Calculated results with some random noise added

formula & symmetry & system & functional & remark & result \\
\hline
monoclinic ZrO2 & - & Ti on the Zr sublattice paired with an extra F atom between lattice sites at nearest-neighbour distance & approximate HSE06 & the host may rearrange around Ti_Zr–F_i(0); Ti_Zr–F_i can rearrange into a lower defect & 0/-1 transition level relative to the CBM (downward) 4.01 eV \\
rhombohedral LaAlO3 & R-3c & complex of F substituting for O and a missing O atom & approximate HSE06 & - & binding energy (positive if they attract) (F_O(+1) + v_O(0) → F_O–v_O(+1)) 0.09 eV \\
bixbyite Y2O3 & - & vacant O site immediately neighbouring the Ge_Y substitutional defect & approximate HSE06 & some electrons of Ge_Y(-3) may be the host's own & binding energy (positive if they attract) (Ge_Y(-3) + v_O(0) → Ge_Y–v_O(-3)) 1.95 eV \\
monoclinic HfO2 & - & substitutional W on the Hf site with the La_Hf substitutional defect as its nearest neighbour & approximate HSE06 & - & thermodynamic charge transition level (0/-1) from the valence band 4.36 eV \\
wurtzite GaN & - & nearest-neighbour pair of interstitial Ga and B substituting for Ga & approximate HSE06 & the host may rearrange around B_Ga–Ga_i(-1) & charge-conserving binding energy for B_Ga(0) + Ga_i(+1) + 2 e⁻ → B_Ga–Ga_i(-1) 3.91 eV \\
anatase TiO2 & I41/amd & Mg on Ti's site next to Y on Ti's site & approximate HSE06 & the host may rearrange around Mg_Ti–Y_Ti(0) & 0/-1 level relative to the VBM 1.51 eV \\
alpha-Al2O3 & R-3c & Zn on the Al sublattice as a nearest neighbour of one Ti atom in place of a host Al atom & approximate HSE06 & - & transition level above valence band (+1/0) 1 eV \\
β-Ga2O3 & - & nearest-neighbour configuration of substitutional Cl on the O site and Si occupying one Ga site & approximate HSE06 & - & binding energy in the neutral charge state -1.02 eV \\
β-Si3N4 & - & O_i defect with one H atom in an interstitial position as its nearest neighbour & approximate HSE06 & the host may rearrange around H_i–O_i(-1) & ε(+1/-1) above the valence band maximum 1.71 eV \\
crystalline InGaZnO4, with Ga and Zn ordered in rows & - & nearest-neighbor pair of a H interstitial and substitutional Sn on the In sublattice & approximate HSE06 & at or just beyond a band edge in HSE06 & +2/0 charge-state transition energy above the VBM 3.05 eV \\
diamond cubic Si & - & B at a Si site next to a Li interstitial & approximate HSE06 & - & binding energy for E_F pinned at the valence band's top 0.72 eV \\
bromellite (BeO) & - & F substituting for O paired with a H interstitial & approximate HSE06 & - & association energy for F_O(-1) + H_i(-1) → F_O–H_i(-2) 0.07 eV \\
α-quartz SiO2 & - & first-neighbour pair formed by S occupying one O site and substitutional Sn on the Si site & approximate HSE06 & S_O–Sn_Si(+3) may not be converged; S_O(+2) may not be converged; the host may rearrange around S_O(+2) & binding energy for S_O(+2) + Sn_Si(0) + h⁺ → S_O–Sn_Si(+3) 2.71 eV \\
hexagonal La2O3 & P-3m1 & complex of Zr in place of one La atom and a vacancy on the La site & approximate HSE06 & - & transition level above valence band (-2/-3) 5.17 eV \\
4H-SiC & - & single C atom replacing Si and N at a site normally held by C side by side & approximate HSE06 & - & binding energy of the complex formed via C_Si(0) + N_C(+1) + 2 e⁻ → C_Si–N_C(-1) 1.91 eV \\
zinc-blende AlAs & - & nearest-neighbour configuration of a single Be atom replacing Al and a single Be atom replacing Al & approximate HSE06 & - & reaction energy gain for Be_Al(-1) + Be_Al(-1) + 2 h⁺ → Be_Al–Be_Al(0) 0.23 eV \\